Estimates, from a fitted model

# ML-estimated band gap E_g [eV]; ML-estimated highest optical phonon frequency [cm⁻¹]; ML-estimated energy of formation [eV per atom]; ML-estimated point of fusion [kelvins]
Zn0.87Be0.13Se = 2.94, 451, -0.88, 1600
YAs2O9 = 4.89, 1012, -1.58, 870
monoclinic RbCdAsS3 [P2_1/c] = 2.50, 387, -0.76, 860
Sr2P0.81Sb1.19S5 = 2.34, 516, -1.27, 1100
Ho6Cu2SnHgS13 = 1.97, 391, -1.63, 1500
Rb4I2O = 2.40, 239, -1.50, 790
Al0.78Ga0.22As = 2.20, 378, -0.56, 1700
Na2CdSe2 = 2.33, 209, -1.02, 1100
MgSi0.6Ge0.4O3 = 6.73, 968, -2.93, 1800
CsTi0.48W1.52O6 = 3.36, 1002, -2.47, 1300
Mg4B6O13 = 7.88, 1237, -2.93, 1700
K2Mo2S13Sc6Se = 1.33, 425, -1.72, 1600
Ga2SiSe = 1.70, 406, -0.36, 1000
YCa2AlSe5 = 2.77, 379, -1.88, 1500
Zn2.75Nd0.25Sn0.67Sb2.33Se8 = 1.28, 263, -0.55, 960
Rb6ZnSe10Hg6 = 1.95, 249, -0.79, 920
K3Fe2As3O12 = 2.28, 920, -1.78, 1200
orthorhombic ordered CuTe0.5S1.5 [Pnma] = 1.26, 366, -0.19, 820
Cu0.68In0.64Ge0.28Si0.07Se2 = 1.35, 363, -0.48, 1100
Mg0.99Ba0.01O = 7.55, 458, -3.11, 2800
Sr2Ni0.25Pd0.75WO6 = 2.19, 858, -2.51, 2000
Ru7IrS16 [Immm] = 1.30, 467, -0.65, 1800
Ba5Ge7O19 = 4.64, 885, -2.50, 1600
Rb2HfCl4Br2 = 4.41, 308, -2.17, 1000
PrSr3In2SbP4 = 0.92, 304, -1.03, 1500
Rb2ZnGe3S8 = 3.23, 464, -0.86, 960
Cs2Cd0.4Hg5.6S7 = 1.68, 336, -0.55, 970
LaCu0.96Ag0.04SO = 3.08, 467, -2.27, 1700
Zn0.6Be0.4B12H10O24 = 5.06, 3000, -2.12, 720
In0.45Ga0.55N = 1.92, 692, -0.41, 1900
Ir0.536Te0.134S2 = 1.50, 459, -0.37, 1200
CdSiHBrO3 = 4.75, 2049, -1.97, 1000